Surrogate-model predictions

According to surrogate r2SCAN meta-GGA, migration of the rhenium interstitial in HfSiO4 (hafnium orthosilicate) in I4_1/amd (zircon-type, doubly positive) has a migration barrier of 1.28 eV. At the ML-HSE06 hybrid DFT level, a sulfur–indium defect pair (S_O–In_O) in bixbyite indium sesquioxide shows a binding energy (positive if they attract) (Fermi level at the conduction band's bottom) of 0.9 eV. According to ML-estimated HSE06 hybrid DFT, As on O's site next to Mn on Hf's site in HfO2 in Pca21 has a binding energy (positive if they attract) (As_O(0) + Mn_Hf(-1) → As_O–Mn_Hf(-1)) of 1.36 eV. According to ML-HSE06 hybrid DFT, a potassium–carbon defect pair (K_i–C_Si) in 4H-silicon carbide (remark: shallow levels aren't counted) has a transition level below conduction band (+1/-1) of 0.2 eV. At the surrogate HSE06 hybrid DFT level, Mo migration by the interstitial mechanism in ZnO in P63mc (wurtzite, charge +2) shows a migration barrier of 1.1 eV. At the estimated r2SCAN meta-GGA level, vacancy-mediated fluorine diffusion on the carbon sublattice in C (carbon) in Fd-3m (diamond-cubic, singly positive) shows a migration barrier of 5.61 eV. At the estimated r2SCAN meta-GGA level, migration of the indium interstitial in CdTe (cadmium telluride) in F-43m (zinc-blende, triply positive) shows a migration barrier of 1.05 eV. At the ML-HSE06 hybrid DFT level, a manganese–carbon defect pair (Mn_i–C_Si) in silicon-I shows a binding energy (positive if they attract) (between neutral defects) of 0.19 eV. According to estimated HSE06 hybrid DFT, a gallium–arsenic defect pair (Ga_Al–As_O) in theta-aluminium oxide has a binding energy (positive if they attract) (As_O(+2) + Ga_Al(0) → As_O–Ga_Al(+2)) of 0.23 eV. According to ML-estimated HSE06 hybrid DFT, a chlorine–niobium defect pair (Cl_i–Nb_Ca) in fluorite calcium fluoride (remark: shallow levels aren't counted) has a transition level above valence band (+1/0) of 4.9 eV. At the surrogate HSE06 hybrid DFT level, a zirconium–antimony defect pair (Zr_Al–Sb_Al) in w-aluminum nitride (remark: shallow levels aren't counted) shows a transition level above valence band (0/-1) of 4.81 eV. At the ML-estimated HSE06 hybrid DFT level, a rhenium–rhenium defect pair (Re_Mo–Re_Mo) in 2H-molybdenum(IV) sulfide in P6_3/mmc (remark: shallow levels aren't counted) shows a transition level above valence band (+1/0) of 0.77 eV. According to estimated r2SCAN meta-GGA, Ni migration by the interstitial mechanism in La2O3 in P-3m1 (hexagonal, charge +1) has a migration barrier of 0.77 eV. According to surrogate HSE06 hybrid DFT, a tantalum–germanium defect pair (Ta_Ga–Ge_Ga) in wurtzite gallium(III) nitride in P6_3mc has a binding energy (positive if they attract) (Fermi level at mid-gap) of -0.88 eV. At the estimated HSE06 hybrid DFT level, a lithium–silicon defect pair (Li_i–Si_Sc) in cubic scandium(III) oxide in Ia-3 shows a binding energy (positive if they attract) (Si_Sc(-1) + Li_i(+1) → Si_Sc–Li_i(0)) of 0.96 eV. At the ML-HSE06 hybrid DFT level, a hafnium–arsenic defect pair (Hf_Si–As_Si) in low quartz (silicon dioxide) shows a binding energy (positive if they attract) (As_Si(+1) + Hf_Si(0) → As_Si–Hf_Si(+1)) of 0.26 eV.